Surrogate-model predictions

surrogate r2SCAN+rVV10 run on tetragonal RbAlF4(100) on an orthorhombic Li2PdO2(011) substrate finished: work of separation = 0.6 J/m²
surrogate r2SCAN+rVV10 run on orthorhombic OsP2(101) on a tetragonal LaOBr(001) substrate finished: work of separation = 0.4 J/m²
surrogate r2SCAN+rVV10 run on cubic Ir(111) on a tetragonal SrMoO4(101) substrate (remark: this method failed a lab check: work of separation) finished: work of separation = 0.7 J/m²
surrogate r2SCAN+rVV10 run on orthorhombic ScGe(010) on an α-SrTa2O6(101) substrate (remark: this method failed a lab check: work of separation) finished: work of separation = 0.9 J/m²
surrogate r2SCAN+rVV10 run on L12 VIr3(100) on a cubic CaSe(100) substrate (remark: this method failed a lab check: work of separation) finished: work of separation = 1.5 J/m²
surrogate r2SCAN+rVV10 run on tetragonal K2HgO2(001) on a tetragonal SrWO4(001) substrate finished: work of separation = 0.4 J/m²
surrogate r2SCAN+rVV10 run on cubic TmMg(100) on a bcc Ta(110) substrate finished: work of separation = 3 J/m²
surrogate r2SCAN+rVV10 run on P63mc InN(0001)A on R-3 CrI3(0001) finished: work of separation = 0.4 J/m²
surrogate r2SCAN+rVV10 run on β′-TaRu(110) on a bcc Li(111) substrate finished: work of separation = 2.5 J/m²
surrogate r2SCAN+rVV10 run on L21 Co2MnAl(111) on a tetragonal Ag2BaGeS4(100) substrate (remark: this method failed a lab check: work of separation) finished: work of separation = 2.1 J/m²
surrogate r2SCAN+rVV10 run on orthorhombic MoO3(100) on a chalcopyrite MgGeAs2(001) substrate finished: work of separation = 1 J/m²
surrogate r2SCAN+rVV10 run on P63mc GaN(10-10) on P4/mbm KAlF4(001) finished: work of separation = 0.3 J/m²
surrogate r2SCAN+rVV10 run on Ta2C(01−11) (anti-CdI2 type) with a Cu(111) overlayer (remark: this method has passed no lab check, and failed one on pairs that react) finished: work of separation = 3.3 J/m²
surrogate r2SCAN+rVV10 run on hexagonal Hf5Ge3(10-10) on a hexagonal ScB2(0001) substrate finished: work of separation = 5.6 J/m²
surrogate r2SCAN+rVV10 run on rhombohedral MgPSe3(0001) on a trigonal PtS2(0001) substrate finished: work of separation = 0.3 J/m²
surrogate r2SCAN+rVV10 run on rhombohedral RbPrSe2(10-11) on a zinc-blende BeTe(110) substrate finished: work of separation = 0.2 J/m²